Calculated results with some random noise added

According to approximate HSE06, the first-neighbour pair formed by Ge substituting for Al and a single Al vacancy in corundum (Al2O3) (remark: Ge_Al–v_Al can rearrange into a lower defect; v_Al can rearrange into a lower defect) has a binding energy with pair and constituents neutral of 5.91 eV.
According to approximate HSE06, a nearest-neighbor pair of a vacant oxygen site and fluorine at an oxygen site in polar orthorhombic HfO2 (Pca21) has a binding energy of the 0 complex of 0.59 eV.
According to approximate HSE, the complex formed by substitutional vanadium on the Si site and a native C interstitial in 4H-SiC (P63mc) has a binding energy (positive if they attract) (vanadium_Si(+1) + C_i(+1) → vanadium_Si–C_i(+2)) of 2.38 eV.
At the approximate HSE06 level, an interstitial Na atom adjacent to Sn at a site normally held by Si in α-quartz SiO2 shows an energy released by the reaction Sn_Si(-1) + Na_i(+1) → Sn_Si–Na_i(0) of 1.28 eV.